Values estimated by a neural network for known or invented materials (not calculations):

When NaAsSe2 [Pc] is calculated with ML-r²SCAN+rVV10, the hole mass is 1.4 m_e.
When Bi2TiTeO8 [P-1] is calculated with ML-r2SCAN, the hole mass is 1.8 m_e.